ML-r2SCAN predicts that Pd5IrCu2Zn4Sr2 in I4mm has a permittivity at 633 nm (ε2) of 17.6. ML-r2SCAN predicts that NiCo5Ag2 intermetallic in Pbam has a permittivity at 633 nm (ε2) of 17.5. ML-r2SCAN gives HfRuPtIn intermetallic in F-43m a permittivity at 633 nm (ε2) of 14.9. ML-r2SCAN predicts that Pd4Ga2ZnMn3ScHf in Pm has a permittivity at 633 nm (ε2) of 17.7. ML-r2SCAN gives CoPd7Si8 (cobalt palladium silicide) in P-1 a permittivity at 633 nm (ε2) of 19.2. ML-r2SCAN predicts that InPtSn intermetallic in P4/nmm has a permittivity at 633 nm (ε2) of 12.7. ML-r2SCAN predicts that full-Heusler SnTiNi2 has a permittivity at 633 nm (ε2) of 16.0. ML-r2SCAN gives Ni2In2Al10ScLa3 in R-3m a permittivity at 633 nm (ε2) of 27.8. ML-r2SCAN gives Tb3Rh2Zn in P4/mmm a permittivity at 633 nm (ε2) of 11.5. ML-r2SCAN predicts that Zn3InIr4Rh8 intermetallic in Fm-3m has a permittivity at 633 nm (ε2) of 30.2. ML-r2SCAN gives ScRhPtIn intermetallic in P422 a permittivity at 633 nm (ε2) of 13.6. ML-r²SCAN+rVV10 gives Ni2RhTe3 (nickel rhodium telluride) in P2_1/m a permittivity at 633 nm (ε2) of 15.2.